Estimated by a model fitted to DFT

formula & functional & remark & work of separation [J/m²] \\
\hline
LaMg(100) covered by YGe(001) & ML-predicted r2SCAN+rVV10 & - & 1.7 \\
trigonal SiO2(10-10) covered by HfSi2(001) & ML-predicted r2SCAN+rVV10 & this method failed a lab check: work of separation & 2.4 \\
Li3N(10-10) covered by K2Se(110) & ML-predicted r2SCAN+rVV10 & - & 0.4 \\
Ta3N5(110) covered by YZn(110) & ML-predicted r2SCAN+rVV10 & this method failed a lab check: work of separation & 2.1 \\
Ti5Si3(10-10) covered by Sr3SnO(100) & ML-predicted r2SCAN+rVV10 & - & 1.9 \\
Fd-3m YNi2(110) on Cmc21 K2S3(100) & ML-predicted r2SCAN+rVV10 & this method failed a lab check: work of separation & 2.8 \\
Pm-3m AuZn(111) on Fm-3m Cu(110) & ML-predicted r2SCAN+rVV10 & - & 2.9 \\
P6/mmm BaAg5(11-21) on R-3m LiPb(11-20) & ML-predicted r2SCAN+rVV10 & - & 1.1 \\
Bi(0001) on Si-ended Ti3SiC2(0001) (312 MAX structure) & ML-predicted r2SCAN+rVV10 & this method has passed no lab check, and failed one on pairs that react & 0.7 \\
P21212 Pd7Se4(010) on Pnnm CuSe2(010) & ML-predicted r2SCAN+rVV10 & - & 1.3 \\
TiSe2(0001) covered by ErMg(111) & ML-predicted r2SCAN+rVV10 & - & 2.5 \\
ZrNi3(0001) covered by WSi2(110) & ML-predicted r2SCAN+rVV10 & - & 4.4 \\
Ti(0001) on Sr-terminated SrMoO3(001) & ML-predicted r2SCAN+rVV10 & this method has passed no lab check, and failed one on pairs that react & 1.9 \\
AlTi4N3(0001) covered by Pr(0001) & ML-predicted r2SCAN+rVV10 & - & 2.8 \\
cubic La(110) covered by WSi2(001) & ML-predicted r2SCAN+rVV10 & - & 3.1 \\
Pm-3m ZrIr3(100) on P21/m HfTe3(001) & ML-predicted r2SCAN+rVV10 & - & 2.3 \\
Pmn21 Ag3AsS4(010) on R-3m Ca2PI(0001) & ML-predicted r2SCAN+rVV10 & - & 0.2 \\
Al(001) on Mo2N(001) & ML-predicted r2SCAN+rVV10 & this method has passed no lab check, and failed one on pairs that react & 2.9 \\
Fm-3m PtIn2(111) on P63/mmc YSF(0001) & ML-predicted r2SCAN+rVV10 & this method failed a lab check: work of separation & 0.6 \\
BaSe(100) covered by MgWO4(010) & ML-predicted r2SCAN+rVV10 & - & 0.8 \\
Cd(0001) on MoO3(100) & ML-predicted r2SCAN+rVV10 & this method failed a lab check: a work of adhesion's change between two substrates & 0.6 \\
Ti3Al(0001) covered by Pt3Ge(101) & ML-predicted r2SCAN+rVV10 & - & 5 \\
La(111) on Li-ended LiAlO2(101) (γ-LiAlO2 structure) & ML-predicted r2SCAN+rVV10 & this method failed a lab check: a work of adhesion's change between two substrates & 0.9 \\
W2C(010) covered by Nb3Si2(110) & ML-predicted r2SCAN+rVV10 & - & 5.1 \\
Pm-3m YB6(110) on I4/mmm ZrAl3(001) & ML-predicted r2SCAN+rVV10 & - & 2.7 \\
Pnma GdScO3(100) on P-43m Cu3NbS4(110) & ML-predicted r2SCAN+rVV10 & - & 1.2 \\
Al(111) covered by LuIr2(110) & ML-predicted r2SCAN+rVV10 & - & 4.2 \\
CaCl2(110) covered by TiRe(110) & ML-predicted r2SCAN+rVV10 & this method failed a lab check: work of separation & 0.9 \\
P-62m Pt2Ge(10-11) on Pm-3m Ni3Ge(100) & ML-predicted r2SCAN+rVV10 & - & 4.2 \\
Tc(0001) covered by TmTl(111) & ML-predicted r2SCAN+rVV10 & - & 3 \\
AgLaOS(102) covered by BaNb4O6(100) & ML-predicted r2SCAN+rVV10 & this method failed a lab check: work of separation & 1.5 \\
Pm-3m NiAl(110) on I4/mmm Gd2BiO2(001) & ML-predicted r2SCAN+rVV10 & - & 2.2 \\